Calculated results with some random noise added

monoclinic hafnium oxide, hafnium-vacancy-assisted migration of hafnium-site silicon, net charge -4 / approximate r2SCAN / Em along [1 1̄ 1̄] 4.42 eV
ordered Hf₀.₅Zr₀.₅O₂ in Pc, Hᵢ-Y_Hf complex, an ordered alloy / approximate HSE06 / pairing energy (positive if bound) for Y_Hf⁻¹ + Hᵢ⁺¹ -> (Y_Hf-Hᵢ)⁰ 0.2 eV
β-gallium oxide, Ptᵢ migration, net charge 0 / approximate HSE06 / Em along [0 1 0] 0.58 eV
4H-silicon carbide, V_Si-V_Si complex / approximate HSE06 (remark: v_Si–v_Si(-3) can rearrange into a lower defect; the host may rearrange around v_Si–v_Si(-3); v_Si–v_Si(-4) can rearrange into a lower defect; v_Si–v_Si(-4) may not be converged) / E(-3/-4) - E_VBM 2.78 eV